crystal	space group	method	largest longitudinal component of the piezoelectric stress tensor in any direction [C/m²]
Na2GaAlO4	I-4	ML-DFT-r2SCAN	0.91